# Learned estimates of DFT results for materials that may not exist (not simulated directly)

When the (111) surface of FeNiSn (Cmcm) is calculated with ML-r2SCAN meta-GGA, the work function is 4.42 eV.

When the (100) surface of FeCuAl (P4/nmm) is calculated with ML-r2SCAN+rVV10, the work function is 4.31 eV.

When a (011)-oriented Y3Co2Si7 surface (No. 38) is calculated with ML-r2SCAN meta-GGA, the work function is 4.00 eV.

We ran ML-DFT (PBEsol) on the (211) surface of ReMg3 (Pm-3m) and found that its work function is 3.73 eV.